Estimates for ideal, clean interfaces

Within ML-predicted r2SCAN+rVV10, Pm-3m CoAl(110) on P4/mmm NbIr(100) is found to have a work of separation of 5 J/m².
cubic MnO(100)/half-Heusler LiAlSi(110) was studied in ML-predicted r2SCAN+rVV10, where its work of separation equals 1.1 J/m².
B$_{27}$-TiB(001)/cubic V$_3$Si(100) was studied in ML-predicted r2SCAN+rVV10, where its work of separation equals 5 J/m².
Within ML-predicted r2SCAN+rVV10, tetragonal Zr$_3$Si(110)/PbFCl-type CaHBr(001) (remark: this method failed a lab check: work of separation) is found to have a work of separation of 0.6 J/m².
Within ML-predicted r2SCAN+rVV10, orthorhombic NiGe(001)/tetragonal ZrSiS(001) is found to have a work of separation of 0.9 J/m².
I4/mcm Ta5Ge3(101) on P63/mmc Ti3Al(0001) was studied in ML-predicted r2SCAN+rVV10, where its work of separation equals 4.2 J/m².
Within ML-predicted r2SCAN+rVV10, rock-salt NdS(100)/cubic CoSi$_2$(110) is found to have a work of separation of 1.9 J/m².
orthorhombic RbO(001) deposited on rhombohedral BaSnF6(01-12) was studied in ML-predicted r2SCAN+rVV10, where its work of separation equals 0.4 J/m².
Within ML-predicted r2SCAN+rVV10, orthorhombic Y$_4$C$_5$(010)/hexagonal BN(0001) (remark: this method failed a lab check: work of separation) is found to have a work of separation of 0.6 J/m².
Cmcm NiB(010) on Fm-3m ThGe(100) was studied in ML-predicted r2SCAN+rVV10, where its work of separation equals 2.8 J/m².
bcc W(111)/cubic LaB$_6$(111) was studied in ML-predicted r2SCAN+rVV10, where its work of separation equals 3.1 J/m².
Within ML-predicted r2SCAN+rVV10, Fm-3m SrS(100) on R-3m Sb2Te3(0001) is found to have a work of separation of 0.3 J/m².